Surrogate-model predictions

Compound	Theory	Remark	Ideal work of separation (W_sep) [J/m^2]
Zr2Si(101) (I4/mcm)/PrHg(100) (Pm-3m) interface	estimated r²SCAN+rVV10	-	2.56
Cmcm LaRh(010) on Fm-3m LiCl(100)	estimated r²SCAN+rVV10	this method failed a lab check: work of separation	0.4